Estimated by a model fitted to DFT

Ni(001)/Nb-terminated NbB2(0001) interface by ML-predicted r2SCAN+rVV10 (remark: this method has passed no lab check, and failed one on pairs that react) -> work of interfacial separation per unit area 5.38 J m-2
Pm-3n Nb3Au(110) on Pm-3m YMg(100) by ML-predicted r2SCAN+rVV10 -> interface separation energy 3.01 J m-2
P63/mmc Co(0001) on I4/mmm Sm2O2Te(101) by ML-predicted r2SCAN+rVV10 (remark: this method failed a lab check: work of separation) -> interface separation energy 1.45 J m-2
Bi(0001)/AlN(10-10) by ML-predicted r2SCAN+rVV10 (remark: this method failed a lab check: work of separation) -> interface separation energy 0.58 J m-2
TiO(001)/CaNb2O6(100) by ML-predicted r2SCAN+rVV10 (remark: this method failed a lab check: work of separation) -> interface separation energy 1.28 J m-2
Fm-3m Co2FeAl(110) on Pnnm Pd2B(101) by ML-predicted r2SCAN+rVV10 -> interface separation energy 3.62 J m-2
Cu(110)/SrF2(110) by ML-predicted r2SCAN+rVV10 (remark: this method failed a lab check: work of separation) -> interface separation energy 0.52 J m-2
Fm-3m Ag(111) on Pm-3m FeRh(100) by ML-predicted r2SCAN+rVV10 -> interface separation energy 2.74 J m-2
CuSbS2(001)/NdRhO3(001) by ML-predicted r2SCAN+rVV10 -> interface separation energy 1.51 J m-2
CaAg(001)/SrN2O6(110) by ML-predicted r2SCAN+rVV10 (remark: this method failed a lab check: work of separation) -> interface separation energy 1.79 J m-2
P6/mmm YCu5(0001) on P-3m1 MgO2H2(0001) by ML-predicted r2SCAN+rVV10 (remark: this method failed a lab check: work of separation) -> interface separation energy 0.88 J m-2
CoAl(110)/CdF2(110) interface by ML-predicted r2SCAN+rVV10 (remark: this method failed a lab check: a work of adhesion's change between two substrates) -> work of interfacial separation per unit area 1.31 J m-2